Machine-learning estimates, not calculations

Crystal	Theory	Remark	Result
film of P6₃/mmc Be(0001) on Pbcn V₂C(111)	estimated r²SCAN+rVV10	-	ideal work of separation (W_sep) 3.78 J/m²
Fd-3m MgCu2(111) on P63mc CdSe(10-10)	estimated r²SCAN+rVV10	this method failed a lab check: work of separation	ideal work of separation (W_sep) 1.25 J/m²
film of Fd3̄m Pd₁₃Te₃(111) on Fm3̄m PtIn₂(111)	estimated r²SCAN+rVV10	-	ideal work of separation (W_sep) 2.94 J/m²
film of Fm3̄m LaTe(100) on Pm3̄m Po(100)	estimated r²SCAN+rVV10	-	ideal work of separation (W_sep) 1.51 J/m²
film of Pbcn Mo₂C(010) on F4̄3m AlP(110)	estimated r²SCAN+rVV10	this method failed a lab check: work of separation	ideal work of separation (W_sep) 2.82 J/m²
film of Pnnm CrB₄(100) on Pm3̄m LiTl(100)	estimated r²SCAN+rVV10	-	ideal work of separation (W_sep) 2.78 J/m²
film of P4/nmm Ta₂Se(001) on I4/mmm MoSi₂(001)	estimated r²SCAN+rVV10	-	ideal work of separation (W_sep) 0.68 J/m²
P-62m CaAgAs(0001) on P-3m1 SrMg2N2(0001)	estimated r²SCAN+rVV10	-	ideal work of separation (W_sep) 0.78 J/m²
Pm-3m K3OI(110) on I-42d ZnSnSb2(110)	estimated r²SCAN+rVV10	-	ideal work of separation (W_sep) 0.33 J/m²
film of Ccce AuSn₄(001) on P6₃/mmc AuSn(101̄0)	estimated r²SCAN+rVV10	-	ideal work of separation (W_sep) 1.26 J/m²
film of Cmce Ga(001) on Cmcm Pd₃Te₂(010)	estimated r²SCAN+rVV10	-	ideal work of separation (W_sep) 1.89 J/m²
I4/mcm Zr2Si(101) on Pnma NiSi(001)	estimated r²SCAN+rVV10	-	ideal work of separation (W_sep) 3.82 J/m²
P63/mmc Hf(10-10) on I222 Ag2BaSnS4(100)	estimated r²SCAN+rVV10	this method failed a lab check: work of separation	ideal work of separation (W_sep) 2.7 J/m²
film of P4/nmm AcOBr(001) on 6H SiC(101̄0)	estimated r²SCAN+rVV10	-	ideal work of separation (W_sep) 0.49 J/m²
film of P6₃/mmc Er(0001) on P4/mmm MnPt(101)	estimated r²SCAN+rVV10	-	ideal work of separation (W_sep) 3.32 J/m²
R32 Ni3Se2(10-11) on Pnnm OsP2(101)	estimated r²SCAN+rVV10	this method failed a lab check: work of separation	ideal work of separation (W_sep) 2.16 J/m²
Fe(110) on a ZnTiO₃(0001) (ilmenite type) substrate	estimated r²SCAN+rVV10	this method failed a lab check: a work of adhesion's change between two substrates	separation work 1.38 J/m²
In(101) on Li3PO4(010) (lithiophosphate structure)	estimated r²SCAN+rVV10	this method failed a lab check: a work of adhesion's change between two substrates	separation work 0.35 J/m²
RuAl(110) on SnO(001) (litharge structure)	estimated r²SCAN+rVV10	this method failed a lab check: a work of adhesion's change between two substrates	separation work 1.58 J/m²
film of P4/mbm YB₄(100) on Fm3̄m Ag(110)	estimated r²SCAN+rVV10	-	ideal work of separation (W_sep) 2.33 J/m²
film of P3̄m1 Sc₂C(0001) on P6₃mc MoN(112̄0)	estimated r²SCAN+rVV10	-	ideal work of separation (W_sep) 3.68 J/m²
P6/mmm MgB2(0001) on Fm-3m HfN(100)	estimated r²SCAN+rVV10	-	ideal work of separation (W_sep) 3.87 J/m²
TiN(001) on a B-terminated NbB₂(0001) (aluminium diboride type) substrate	estimated r²SCAN+rVV10	this method has passed no lab check, and failed one on pairs that react	separation work 2.08 J/m²
film of Pnma PdGe(011) on P6₃/mmc Ti₂GaN(0001)	estimated r²SCAN+rVV10	-	ideal work of separation (W_sep) 3.64 J/m²